| Compound | Functional | Remark | Valence offset (film less substrate) [eV] |
|---|---|---|---|
| P4/nmm AgLaOS(102)/Fm$\bar{3}$m ThO$_2$(111) heterostructure | ML-r2SCAN+rVV10 with HSE06 band edges | - | 1.97 |
| R$\bar{3}$ La$_4$Ti$_3$O$_{12}$(10$\bar{1}$4)/P6$_3$/mmc MgMoN$_2$(10$\bar{1}$4) heterostructure, lattice match 2 | ML-r2SCAN+rVV10 with HSE06 band edges | - | -3.68 |
| Fm$\bar{3}$m CaF$_2$(111)/R$\bar{3}$m RbTmS$_2$(0001) heterostructure, lattice match 2 | ML-r2SCAN+rVV10 with HSE06 band edges | 4f levels left out | -7.14 |
| R$\bar{3}$m B$_6$O(0001)/P6$_3$/mmc InTe(0001) heterostructure | ML-r2SCAN+rVV10 with HSE06 band edges | - | -2.32 |
| Fd$\bar{3}$m ZnRh$_2$O$_4$(110)/Pcca BiGaO$_3$(100) heterostructure | ML-r2SCAN+rVV10 with HSE06 band edges | - | 0.66 |
| C2/m Ga$_2$O$_3$(100)/Fm$\bar{3}$m NiO(100) heterostructure | ML-r2SCAN+rVV10 with HSE06 band edges | - | -1.48 |
| P6$_3$mc CdS(11$\bar{2}$0)/R$\bar{3}$c InF$_3$(01$\bar{1}$2) heterostructure | ML-r2SCAN+rVV10 with HSE06 band edges | - | 3.63 |
| P4$_2$/ncm AuBr(001)/Fm$\bar{3}$m BaS(100) heterostructure | ML-r2SCAN+rVV10 with HSE06 band edges | - | -0.50 |
| Imma SiB$_3$(010)/Fm$\bar{3}$m PbSe(100) heterostructure | ML-r2SCAN+rVV10 with HSE06 band edges | - | -0.90 |
| R$\bar{3}$ La$_4$Ti$_3$O$_{12}$(10$\bar{1}$4)/Fdd2 Ag$_2$O$_3$(010) heterostructure | ML-r2SCAN+rVV10 with HSE06 band edges | - | 0.05 |
| P63/mmc InSe(0001) on F-43m AlP(111)A | ML-r2SCAN+rVV10 with HSE06 band edges | - | -0.51 |
| Fm$\bar{3}$m MgO(100)/P$\bar{3}$1m SrSb$_2$O$_6$(10$\bar{1}$2) heterostructure | ML-r2SCAN+rVV10 with HSE06 band edges | - | 1.14 |
| I$\bar{4}$2d CuAlSe$_2$(101)/Fd$\bar{3}$m Ge(110) heterostructure, lattice match 3 | ML-r2SCAN+rVV10 with HSE06 band edges | - | -1.21 |
| P4$_2$/mnm GeO$_2$(100)/Pnna GeAsSe(001) heterostructure | ML-r2SCAN+rVV10 with HSE06 band edges | - | -3.01 |
| I$\bar{4}$2d ZnCN$_2$(110)/Pnnm InS(100) heterostructure, lattice match 3 | ML-r2SCAN+rVV10 with HSE06 band edges | - | -0.11 |
| Amm2 BaTiO3(010) on R-3m Bi2Te3(0001) | ML-r2SCAN+rVV10 with HSE06 band edges | - | -1.74 |
| Fm$\bar{3}$m Na$_2$O(111)/P6$_3$/mmc InGaO$_3$(0001) heterostructure, lattice match 2 | ML-r2SCAN+rVV10 with HSE06 band edges | - | 2.81 |
| P6$_3$mc GaN(11$\bar{2}$0)/P6$_3$mc CdSe(10$\bar{1}$0) heterostructure | ML-r2SCAN+rVV10 with HSE06 band edges | - | -0.68 |
| Imma Zn$_2$SnO$_4$(010) [spinel (110)]/Pm$\bar{3}$m K$_3$AuO(110) heterostructure, lattice match 2 | ML-r2SCAN+rVV10 with HSE06 band edges | - | -1.53 |
| R$\bar{3}$m RbLuSe$_2$(11$\bar{2}$0)/Pmn2$_1$ Cu$_2$HgSiSe$_4$(110) heterostructure | ML-r2SCAN+rVV10 with HSE06 band edges | - | -0.23 |
| P42/mcm AgTaF6(001) on Pnma Sr2Ge(100) | ML-r2SCAN+rVV10 with HSE06 band edges | - | -4.27 |
| I4/mmm Bi$_2$O$_2$Se(103)/P$\bar{3}$m1 Pr$_2$O$_3$(0001) heterostructure | ML-r2SCAN+rVV10 with HSE06 band edges | 4f levels left out | 1.43 |
| I$\bar{4}$2d AgInSe$_2$(101)/P$\bar{4}$m2 AlInAs$_2$(112) [zincblende (110)] heterostructure | ML-r2SCAN+rVV10 with HSE06 band edges | - | -0.29 |
| Aea2 Si$_2$CN$_4$(100)/I$\bar{4}$2d CuAlTe$_2$(110) heterostructure | ML-r2SCAN+rVV10 with HSE06 band edges | - | -2.15 |